amorphous iron-sodium-gallium alloy (81 at.% Fe, 11 at.% Na and 8 at.% Ga) / ML-DFT (r2SCAN) (remark: a learned potential made the glass) / density 6.52 g/cm³
MgSiAsP (space group Cc), Ti on Si's site / ML-DD-RSH-CAM (remark: further charges may be stable) / transition level above valence band (0/-1) 1.58 eV